Estimates, from a fitted model

The ML-estimated effective electron mass of BaTm2S4 is usually quoted as 0.49 m₀.